Learned estimates of DFT results for materials that may not exist (not calculations):

[ML-r²SCAN+U] CrRu3(PO4)6 (space group R3, no. 146) (remark: without LO-TO splitting): top zone-centre optical mode = 1180 cm^-1
[ML-r²SCAN+U] Sr3LaV2O8 (space group Amm2) (remark: without LO-TO splitting): top zone-centre optical mode = 682 cm^-1
[ML-r²SCAN+U] Pr2MnZrO6 (space group P21/c, no. 14) (remark: without LO-TO splitting): top zone-centre optical mode = 652 cm^-1
[ML-r²SCAN] MgFeF7 (space group Imma, no. 74) (remark: without LO-TO splitting): top zone-centre optical mode = 734 cm^-1
[ML-r²SCAN] Al6As (space group R-3m, no. 166) (remark: without LO-TO splitting): top zone-centre optical mode = 346 cm^-1
[ML-r²SCAN+rVV10] K3Sr4SF16 (space group Ama2) (remark: without LO-TO splitting): top zone-centre optical mode = 599 cm^-1
[ML-r²SCAN] CaZn(OH)4·H2O (space group P-1, no. 2) (remark: without LO-TO splitting): top zone-centre optical mode = 3775 cm^-1
[ML-r²SCAN] Li7BiO6 (space group R3, no. 146) (remark: without LO-TO splitting): top zone-centre optical mode = 650 cm^-1
[ML-r²SCAN+D4] BiAsO3 (space group Pc, no. 7) (remark: without LO-TO splitting): top zone-centre optical mode = 742 cm^-1
[ML-r²SCAN+rVV10] RbY5Sc5AgTe16 (space group P21/c) (remark: without LO-TO splitting): top zone-centre optical mode = 242 cm^-1
[ML-r²SCAN] TiGe3 (space group Fm-3m, no. 225) (remark: without LO-TO splitting): top zone-centre optical mode = 244 cm^-1
[ML-r²SCAN+rVV10] Y2ZnS4 (space group Pnma, no. 62) (remark: without LO-TO splitting): top zone-centre optical mode = 373 cm^-1
[ML-r²SCAN] Cu6As (space group R-3m) (remark: without LO-TO splitting): top zone-centre optical mode = 241 cm^-1
[ML-r²SCAN] CsNa2Hg2F7 (space group I4/mmm, no. 139) (remark: without LO-TO splitting): top zone-centre optical mode = 423 cm^-1
[ML-r²SCAN+U] Sr3Co2O5Br2 (space group Imm2, no. 44) (remark: without LO-TO splitting): top zone-centre optical mode = 674 cm^-1
[ML-r²SCAN] ZrCrGe2 (space group P21/m, no. 11) (remark: without LO-TO splitting): top zone-centre optical mode = 291 cm^-1
[ML-r²SCAN+rVV10] C12H12CoN8 (space group P21/c, no. 14) (remark: without LO-TO splitting): top zone-centre optical mode = 3295 cm^-1
[ML-r²SCAN] CaGdNbInSiN5 (space group R-3m, no. 166) (remark: without LO-TO splitting): top zone-centre optical mode = 890 cm^-1
[ML-r²SCAN+U] Mn2OF3 (space group Imma, no. 74) (remark: without LO-TO splitting): top zone-centre optical mode = 603 cm^-1
[ML-r²SCANh] PbThO4 (space group I41/a, no. 88) (remark: without LO-TO splitting): top zone-centre optical mode = 624 cm^-1
[ML-r²SCAN] NaLa2MgAsO7 (space group Pnma, no. 62) (remark: without LO-TO splitting): top zone-centre optical mode = 738 cm^-1
[ML-r²SCAN] ScZrGe2 (space group Amm2) (remark: without LO-TO splitting): top zone-centre optical mode = 263 cm^-1
[ML-r²SCAN] CaHfGe2O7 (space group C2, no. 5) (remark: without LO-TO splitting): top zone-centre optical mode = 901 cm^-1
[ML-r²SCAN] Tl2MoO6 (space group C2/c) (remark: without LO-TO splitting): top zone-centre optical mode = 843 cm^-1